Task: estimate the ML-HSE06+SOC result for an AlAs₁₋ₓSbₓ (x = 0.25)/HgₓCd₁₋ₓS (x = 0.625) heterostructure on a (001) GaSb substrate (remark: this method failed a lab check).
Answer: valence band lineup (AlAs₀.₇₅Sb₀.₂₅ measured from Hg₀.₆₂₅Cd₀.₃₇₅S) 0.66 eV

Task: estimate the ML-HSE06+SOC result for a ZnSe/GaAs₁₋ₓPₓ (x = 0.625) heterostructure on a (001) GaP₀.₈₇₅Sb₀.₁₂₅ substrate (remark: this method failed a lab check).
Answer: valence band lineup (ZnSe measured from GaAs₀.₃₇₅P₀.₆₂₅) -0.53 eV

Q: What does ML-HSE06+SOC give for a Si₁₋ₓGeₓ (x = 0.5)/Si₁₋ₓGeₓ (x = 0.71875) heterostructure on a (110) Si substrate (remark: this method failed a lab check)?
A: The valence band lineup (Si₀.₅Ge₀.₅ measured from Si₀.₂₈₁₂₅Ge₀.₇₁₈₇₅) is -0.24 eV.

Q: What does ML-HSE06+SOC give for a HgₓZn₁₋ₓS (x = 0.1875)/In₀.₃₇₅Al₀.₁₂₅Ga₀.₅As heterostructure on a (001) InP substrate (remark: this method failed a lab check)?
A: The valence band lineup (Hg₀.₁₈₇₅Zn₀.₈₁₂₅S measured from In₀.₃₇₅Al₀.₁₂₅Ga₀.₅As) is -0.87 eV.

Q: What does ML-HSE06+SOC give for In0.875Al0.125Sb/In0.125Al0.75Ga0.125As0.125Sb0.875 on AlAs0.55Sb0.45(001) (remark: this method failed a lab check)?
A: The valence band lineup (In₀.₈₇₅Al₀.₁₂₅Sb measured from In₀.₁₂₅Al₀.₇₅Ga₀.₁₂₅As₀.₁₂₅Sb₀.₈₇₅) is 0.60 eV.

Task: estimate the ML-HSE06+SOC result for a MgSe₁₋ₓTeₓ (x = 0.8125)/ZnSe₁₋ₓTeₓ (x = 0.125) heterostructure on a (110) MgSe₀.₁₈₇₅Te₀.₈₁₂₅ substrate (remark: this method failed a lab check).
Answer: valence band lineup (MgSe₀.₁₈₇₅Te₀.₈₁₂₅ measured from ZnSe₀.₈₇₅Te₀.₁₂₅) -0.52 eV

Q: What does ML-HSE06+SOC give for an InₓGa₁₋ₓP (x = 0.5)/InₓAl₁₋ₓAs (x = 0.3125) heterostructure on a (001) GaP substrate (remark: this method failed a lab check)?
A: The valence band lineup (In₀.₅Ga₀.₅P measured from In₀.₃₁₂₅Al₀.₆₈₇₅As) is -0.27 eV.

Task: estimate the ML-HSE06+SOC result for an InAs/In₀.₂₅Al₀.₇₅As₀.₃₁₂₅Sb₀.₆₈₇₅ heterostructure on a (001) GaAs₀.₀₆₂₅Sb₀.₉₃₇₅ substrate (remark: this method failed a lab check).
Answer: valence band lineup (InAs measured from In₀.₂₅Al₀.₇₅As₀.₃₁₂₅Sb₀.₆₈₇₅) -0.18 eV